Machine-learned estimates follow: all values approximate what the named method would give, and none is a calculation or measurement. Some random noise has been added.

The ML-predicted DFT (r2SCAN) data give the impurity-modified work of separation for the Sr (001)/CrB-type YSi (010) interface after the addition of oxygen at a coverage of 0.50 ML (remark: not checked against measurements) as 0.95 J m-2.
ML-predicted DFT (r2SCAN) | a film of Be (0001) on Mo-terminated rhombohedral MoB2-type MoB2 (0001) with a sheet density of 9.6e14 hydrogen atoms per cm² at the interface (remark: not checked against measurements) | separation energy per unit area (after relaxation, impurity kept on the side that minimizes the energy) | 2.29 J m-2
Evaluating the relaxed separation energy per unit area for an interface holding fluorine at an areal density of 7.7 nm^-2 between Rh (111) and Si3N4 (0001) (α-silicon nitride type) (remark: not checked against measurements) with ML-predicted DFT (r2SCAN) gives 0.9 J m-2.
Q: What is the ML-predicted DFT (r2SCAN) relaxed separation work (lower of the values for leaving the impurity on the film or on the substrate) for CuAl2-type Ni2B (101) coated with Fe (110), with 2.4 atoms of nitrogen per square nanometre at the boundary (remark: not checked against measurements)? A: 3.58 J m-2.
With the ML-predicted DFT (r2SCAN) functional, the relaxed work of adhesion for ZrO2 (210) (polar orthorhombic hafnia type) covered first with 8.6 atoms of hydrogen per square nanometre and then with Na (110) (remark: not checked against measurements) works out to 1.2 J m-2.
If you need the relaxed interfacial work of separation for the Ru (0001)-on-andalusite-type Al2SiO5 (001) interface carrying fluorine at a coverage of 0.75 ML (remark: this method failed a lab check: a work of adhesion's change between two substrates), ML-predicted r2SCAN+rVV10 gives 1.1 J m-2.
Checked the ML-predicted DFT (r2SCAN) relaxed interfacial work of separation for the Y (0001)/α-MoB-type MoB (112) boundary decorated with carbon at 12.1 atoms per nm² (remark: not checked against measurements) and got 1.77 J m-2.
Q: What is the ML-predicted r2SCAN+rVV10 work of separation (relaxed separated slabs minus the joined interface, per unit area, with the impurity on its preferred side) for the Au (001)/FeB-type TiSi (110) interface with chlorine impurities at 1.3e15 cm⁻² (remark: this method has passed no lab check, and failed one on pairs that react)? A: 0.4 J m-2.
This section concerns the Mo (110)/V-terminated cubic perovskite-type SrVO3 (001) interface after the addition of an amount of zirconium equivalent to 2/3 ML (remark: this method has passed no lab check, and failed one on pairs that react), whose relaxed interfacial work of separation in ML-predicted r2SCAN+rVV10 is 3.04 J m-2.
For wurtzite-type BeO (11-20) coated with Au (111), with 13.8 atoms/nm² of carbon at the boundary (remark: this method failed a lab check: a work of adhesion's change between two substrates), the ML-predicted r2SCAN+rVV10 impurity-modified work of separation is 0.29 J m-2.
The relaxed work of separation (cost per unit area of detaching the film, with the impurity on the more favourable face) obtained with ML-predicted r2SCAN+rVV10 for the Rh (111)/lithium niobate-type LiTaO3 (10-10) boundary decorated with an amount of boron equivalent to 1/3 ML (remark: this method failed a lab check: a work of adhesion's change between two substrates) is 2.2 J m-2.
Evaluating the relaxed work of separation (cost per unit area of detaching the film, with the impurity on the more favourable face) for the Bi (0001)/HfO2 (110) (polar orthorhombic hafnia type) junction incorporating 1.2e15 fluorine atoms per square centimetre (remark: this method failed a lab check: a work of adhesion's change between two substrates) with ML-predicted r2SCAN+rVV10 gives about 1.4 J m-2.
ML-predicted DFT (r2SCAN) | Ce (111)/TiSi2 (111) (C54 type) with 5.2e14 oxygen atoms per square centimetre between film and substrate (remark: not checked against measurements) | impurity-modified work of separation | 2.07 J m-2
For Mo (110) deposited over 8.2 atoms of nitrogen per square nanometre on SrO-terminated cubic perovskite-type SrTiO3 (001) (remark: not checked against measurements), ML-predicted DFT (r2SCAN) gives the relaxed separation work as 1.11 J m-2.
For reference, the ML-predicted r2SCAN+rVV10 interfacial work of separation (both surfaces relaxed, impurity retained by the one that binds it more strongly) for the Mg (0001)/rhombohedral MoB2-type MoB2 (10-14) interface after the addition of an amount of nitrogen equivalent to 1/3 ML (remark: this method has passed no lab check, and failed one on pairs that react) is 2.5 J m-2.
What does ML-predicted r2SCAN+rVV10 give for the relaxed work of separation of an overlayer of Ag (111) on Ta-terminated TaN (0001) (ε-TaN type) with 3.2 atoms/nm² of manganese at the buried interface (remark: this method has passed no lab check, and failed one on pairs that react)? 3.26 J m-2.
For the Ni (111)-on-rutile-type RuO2 (100) interface carrying 1.8e14 nitrogen atoms per square centimetre (remark: this method has passed no lab check, and failed one on pairs that react), we find the ML-predicted r2SCAN+rVV10 relaxed separation energy per unit area to be 2.5 J m-2.
According to ML-predicted DFT (r2SCAN), the work of separation for Tl (0001) bonded to rutile-type MgF2 (101) with 1.1e15 atoms/cm² of manganese in between (remark: not checked against measurements) equals 0.1 J m-2.
